Task: estimate the ML-HSE06 result for CaFeTaO5 (space group C2/c, No. 15).
Answer: high-frequency relative permittivity 4.07

Task: estimate the ML model of a learned potential result for amorphous Ge68Sc28Y4 oxide.
Answer: density 3.70 g/cm^3

Q: What does ML-r2SCAN with HSE06 band edges give for F on O's site in P2O5 (space group Fdd2) (in the growth that favours it most) (remark: further charges may be stable)?
A: The ΔH_f (E_F = E_VBM + E_g/2) is 0.77 eV.

Task: estimate the ML-r2SCAN+rVV10 result for amorphous Te48Ge33O19 oxide (remark: a learned potential made the glass).
Answer: density 5.02 g/cm^3

Q: What does ML-r²SCAN give for CsLuCr2O8 (space group P-3m1, No. 164)?
A: The static k value is 7.8.

Task: estimate the ML-r²SCAN result for Sr2Pb3O8 (space group P21).
Answer: m_h* 6.8 m_e

Q: What does ML-r2SCAN+rVV10 give for B0.47Si0.43Al0.1O0.69N0.69 glass (remark: a learned potential made the glass)?
A: The formation energy per atom (E_form) is -1.81 eV/atom.

Q: What does ML-r2SCAN+rVV10 with HSE06 band edges give for Im-3m W(110) on Pmc21 InGaN2(010) [wurtzite (10-10)] (remark: this method failed a lab check)?
A: The barrier height Φ_Bn is -0.18 eV.

Q: What does ML-r2SCAN on a learned potential's paths give for Ba vacancy diffusion in WBa7 (space group P-6m2, No. 187) (path: the easiest)?
A: The migration energy ΔE_m is 0.44 eV.

Q: What does ML-r²SCAN give for the VTi5Sn3 (11-22) surface (space group P6_3/mcm, No. 193)?
A: The work function Φ is 4.09 eV.

Q: What does ML-r²SCAN give for amorphous In48As34Zr18 oxide (remark: a learned potential made the glass)?
A: The static dielectric constant is 14.4.

Q: What does ML-r²SCAN give for the TaIn (110) surface (space group P4/mmm, No. 123)?
A: The work function Φ is 4.17 eV.

Task: estimate the ML-r²SCAN result for a-SiO2/a-HfO2 (oxide layer: 75% Dy + 25% Tc) (remark: a learned potential made the glass; this method failed a lab check; the HfO2 is largely crystalline).
Answer: threshold voltage shift -0.334 V

Task: estimate the ML-r²SCAN result for CaS3O9 (space group P21).
Answer: high-frequency relative permittivity 2.41

Q: What does ML-r2SCAN+rVV10 give for GaV4Te6Bi2 (space group Imm2, No. 44)?
A: The formation enthalpy is -0.40 eV/atom.

Task: estimate the ML-r2SCAN and r2SCAN+rVV10 result for Ba2MgP2 (space group Cmc2_1, No. 36).
Answer: high-frequency relative permittivity 7.45

Task: estimate the ML-r2SCAN+rVV10 result for BaCaSi2Ge2Sb4 (space group R3m, No. 160).
Answer: incompressibility 45.2 GPa

Q: What does ML-r²SCAN give for a V3Ag/a-ZrO2 stack (remark: a learned potential made the glass; this method failed a lab check)?
A: The WF_eff is 3.92 eV.

Task: estimate the ML-HSE06+SOC result for the interface of InAlAs (In content 18.75%) with InAs (substrate: InAs(110)) (remark: this method failed a lab check).
Answer: valence band step from the second layer to the first layer -0.16 eV

Q: What does ML-HSE06 give for La2O3–SiO2–Al2O3 glass (39.8 mol% La2O3, 43.8 mol% SiO2, 16.4 mol% Al2O3) (remark: a learned potential made the glass)?
A: The predicted electronic band gap taking tail states into account is 5.50 eV.

Q: What does ML-r²SCAN give for the Zn13Co3 (101) surface (space group P4/mmm, No. 123)?
A: The E_ad of H using r²SCAN is -0.40 eV.

Task: estimate the ML-r2SCAN+rVV10 result for amorphous Al46Y28Hf26 oxynitride with 32% N (remark: a learned potential made the glass).
Answer: density 5.72 g/cm^3

Task: estimate the ML-r²SCAN result for Zr4AgN2 (space group Cmcm, No. 63).
Answer: predicted bandgap energy 0.00 eV

Q: What does ML-HSE06 give for LuHO (space group Cmc2_1, No. 36)?
A: The predicted bandgap energy is 4.56 eV.

Q: What does ML-r²SCAN give for KNa22Al4TlGa4F48 (space group P3, No. 143) (remark: without LO-TO splitting)?
A: The maximum zone-center phonon frequency (no LO-TO splitting) is 630 cm^-1.

Q: What does ML-r²SCAN give for Sc6Zn5In (space group Immm, No. 71)?
A: The incompressibility is 80 GPa.

Task: estimate the ML-r²SCAN result for the CaHf2Ga3AgMo2 (011) surface (space group Imm2, No. 44).
Answer: work function Φ 3.62 eV

Q: What does ML-r2SCAN+rVV10 with HSE06 band edges give for the Cd(0001)–AlN(11−20) (wurtzite type) interface?
A: The barrier height Φ_Bn is 2.71 eV.

Task: estimate the ML-r2SCAN+U and HSE06 result for Cr(NH3)2HP2O7·3H2O (space group P-1, No. 2).
Answer: static k value 5.31

Task: estimate the ML-r²SCAN result for Zr and B on each other's sites in Zr17B8N13 (space group P-3m1) (charge: 0).
Answer: formation energy of a pair of neighbouring anti-site defects 6.45 eV

Task: estimate the ML-r²SCAN result for a Ga3Be/a-HfSiO4 stack, interfacial oxygen 7 nm⁻² (remark: a learned potential made the glass; this method failed a lab check).
Answer: WF_eff 4.56 eV

Q: What does ML-r2SCAN+rVV10 with HSE06 band edges give for an As(S) center in WSeS (space group P6_3mc, No. 186) (growth conditions most conducive to defect formation) (remark: further charges may be stable)?
A: The ΔH_f (E_F = E_VBM + E_g/2) is 0.23 eV.